Machine-learning estimates, not calculations

Compound & Symmetry & System & Method & Remark & Result \\
\hline
orthorhombic HfO$_2$ & #29 & $\mathrm{Ti_{Hf}}$-$\mathrm{Re_{Hf}}$ pair & estimated HSE06 & - & E$_b$ for $\mathrm{Re_{Hf}}^{+}$ + $\mathrm{Ti_{Hf}}^{0}$ → ($\mathrm{Re_{Hf}}$–$\mathrm{Ti_{Hf}}$)$^{+}$ (energy released on pairing) 0.12 eV \\
wurtzite AlN & - & $\mathrm{Mn_{Al}}$-$\mathrm{Lu_{Al}}$ pair & ML-estimated HSE06 & - & E$_b$ for $\mathrm{Lu_{Al}}^{0}$ + $\mathrm{Mn_{Al}}^{-}$ → ($\mathrm{Lu_{Al}}$–$\mathrm{Mn_{Al}}$)$^{-}$ (energy released on pairing) 0.08 eV \\
cubic Sc$_2$O$_3$ & #206 & $\mathrm{N_{i}}$-$\mathrm{Li_{i}}$ pair & surrogate HSE06 & - & E$_b$ for $\mathrm{Li_{i}}^{+}$ + $\mathrm{N_{i}}^{2+}$ → ($\mathrm{Li_{i}}$–$\mathrm{N_{i}}$)$^{3+}$ (energy released on pairing) -0.28 eV \\
diamond cubic Si & Fd-3m & Ag on Si's site next to interstitial Co & ML-HSE06 & - & E$_b$ for p-type limit, E$_F$ = E$_v$ (energy released on pairing) 0.54 eV \\
α-Al$_2$O$_3$ & - & $\mathrm{Al_{i}}$-$\mathrm{C_{Al}}$ pair & ML-predicted HSE06 & - & E$_b$ for n-type limit, E$_F$ = E$_c$ (energy released on pairing) 6.24 eV \\
α-quartz SiO$_2$ & #154 & $\mathrm{V_{O}}$-$\mathrm{Ba_{Si}}$ pair & ML-HSE06 & - & E$_b$ for $\mathrm{Ba_{Si}}^{-}$ + $\mathrm{V_{O}}^{2+}$ → ($\mathrm{Ba_{Si}}$–$\mathrm{V_{O}}$)$^{+}$ (energy released on pairing) 6.07 eV \\
sinoite (Si$_2$N$_2$O) & - & $\mathrm{Zn_{Si}}$-$\mathrm{C_{N}}$ pair & ML-predicted HSE06 & - & E$_b$ for $\mathrm{C_{N}}^{0}$ + $\mathrm{Zn_{Si}}^{+}$ → ($\mathrm{C_{N}}$–$\mathrm{Zn_{Si}}$)$^{+}$ (energy released on pairing) 1.68 eV \\
4H-SiC & P63mc & Zn on Si's site next to interstitial F & estimated HSE06 & - & E$_b$ for n-type limit, E$_F$ = E$_c$ (energy released on pairing) -0.76 eV \\
BN & F-43m & Ga on B's site next to interstitial vanadium (V, which isn't a vacancy) & surrogate HSE06 & shallow levels aren't counted & trap level E$_t$ − E$_v$ (+/0) 4.04 eV \\
beta-Si$_3$N$_4$ & #176 & $\mathrm{V_{Si}}$-$\mathrm{B_{Si}}$ pair & ML-predicted HSE06 & - & E$_b$ for $\mathrm{B_{Si}}^{-}$ + $\mathrm{V_{Si}}^{2-}$ → ($\mathrm{B_{Si}}$–$\mathrm{V_{Si}}$)$^{3-}$ (energy released on pairing) -0.53 eV \\
rhombohedral LaAlO$_3$ & - & $\mathrm{Si_{Al}}$-$\mathrm{N_{O}}$ pair & ML-HSE06 & shallow levels aren't counted & trap level E$_t$ − E$_v$ (2+/+) 1.17 eV \\
zinc-blende GaAs & - & $\mathrm{K_{i}}$-$\mathrm{Fe_{i}}$ pair & ML-predicted HSE06 & - & E$_b$ for $\mathrm{Fe_{i}}^{+}$ + $\mathrm{K_{i}}^{+}$ → ($\mathrm{Fe_{i}}$–$\mathrm{K_{i}}$)$^{2+}$ (energy released on pairing) -0.18 eV \\
2H-WSe$_2$ & - & $\mathrm{V_{Se}}$-$\mathrm{Ti_{W}}$ pair & ML-estimated HSE06 & shallow levels aren't counted & trap level E$_t$ − E$_v$ (-/2-) 0.79 eV \\
beta-Ga2O3 & C2/m & Ca on Ga's site next to La on Ga's site & ML-predicted HSE06 & - & E$_b$ for $\mathrm{Ca_{Ga}}^{0}$ + $\mathrm{La_{Ga}}^{0}$ → ($\mathrm{Ca_{Ga}}$–$\mathrm{La_{Ga}}$)$^{0}$ (energy released on pairing) 0.3 eV \\
cuprite Cu$_2$O & #224 & $\mathrm{Au_{i}}$ diffusion, q=+1 & estimated HSE06 & - & migration barrier 0.49 eV \\
C & Fd-3m & O on C's site next to interstitial C & surrogate HSE06 & - & E$_b$ for neutral defects (energy released on pairing) 5.34 eV \\